Surrogate-model predictions

Within ML-predicted HSE06, a nearest-neighbor pair of an extra, interstitial H atom and interstitial Cu in silicon (remark: shallow levels aren't counted) is found to have a distance of the +2/0 level below the conduction band of 1.1 eV.
Substitutional Sn on the Al site with a single C atom replacing O as its nearest neighbour in α-Al2O3 [R-3c] was studied in ML-HSE06 (remark: shallow levels aren't counted), where its +7/+5 thermodynamic level (from VBM) equals 0.21 eV.
Within ML-estimated HSE06, Be on Hf's site next to S on O's site in monoclinic HfO2 is found to have a binding energy for Be_Hf(-2) + S_O(0) → Be_Hf–S_O(-2) of 1.65 eV.
An interstitial Li atom as a nearest neighbour of La at a site normally held by C in 4H-SiC [P63mc] was studied in ML-HSE06, where its fixed-charge binding energy for La_C(+3) + Li_i(+1) → La_C–Li_i(+4) equals -0.27 eV.
C_i(+4) in ZrO2 (tetragonal) was studied in ML-estimated r2SCAN, where its diffusion barrier equals 1.45 eV.
Within ML-estimated HSE06, an Y_Ga substitution beside C in place of one N atom in wurtzite GaN is found to have an energy released by the reaction C_N(+3) + Y_Ga(0) + 2 h⁺ → C_N–Y_Ga(+5) of 0.85 eV.
Within ML-HSE06, the Co_i-Mn_i pair in bixbyite In2O3 [Ia-3] (remark: shallow levels aren't counted) is found to have a +2/+1 ionization level above the VBM of 2.22 eV.
Within estimated HSE06, the Mg_Si substitutional defect immediately neighbouring a single P atom replacing O in α-quartz SiO2 (remark: shallow levels aren't counted) is found to have a thermodynamic 0/-1 level above the valence band of 4.3 eV.
Within ML-predicted HSE06, zinc in place of one boron atom beside hafnium substituting for boron in h-BN is found to have an energy released by the reaction Hf_B(+1) + Zn_B(-1) → Hf_B–Zn_B(0) of 1.21 eV.
Within estimated HSE06, Pd at a Ge site beside Al replacing a Ge atom in diamond-cubic Ge [Fd-3m] is found to have a stabilization energy of the pair in Al_Ge(-1) + Pd_Ge(+1) → Al_Ge–Pd_Ge(0) of 0.6 eV.
The first-neighbour pair formed by Ca substituting for Zr and Zn substituting for Zr in Hf0.5Zr0.5O2 in hafnia's polar orthorhombic form, with Hf and Zr in alternate (001) planes was studied in estimated HSE06, where its binding energy (positive if they attract) (Ca_Zr(0) + Zn_Zr(-1) → Ca_Zr–Zn_Zr(-1)) equals 1.07 eV.
Within ML-HSE06, the nearest-neighbour configuration of a single O vacancy and the Mg vacancy in MgO [Fm-3m] is found to have a binding energy of the -2 complex of 0.02 eV.